Surrogate-model predictions

SiC [F-43m], As on C moving with a neighbouring V_C, q = +3, 3C / ML-r2SCAN / migration enthalpy 6.33 eV